In7Sn6S87 glass | ML-r2SCAN+rVV10 (remark: a learned potential made the glass) | ρ 2.71 g/cm3
amorphous Lu60La21Hf19 oxide | ML-r2SCAN+rVV10 (remark: a learned potential made the glass) | ρ 8.60 g/cm3
35.1Nb2O5–64.9ZrO2 glass (mol%) | ML-r2SCAN+rVV10 (remark: a learned potential made the glass) | ρ 4.96 g/cm3
Sb19Se41S37Te3 glass | ML-r2SCAN+rVV10 (remark: a learned potential made the glass) | ρ 4.06 g/cm3